| Formula | Space group | Method | γ_surf [J/m^2] |
|---|---|---|---|
| tantalum monoxide(011̄2) surface | R3̄m | ML-PBEsol | 1.55 |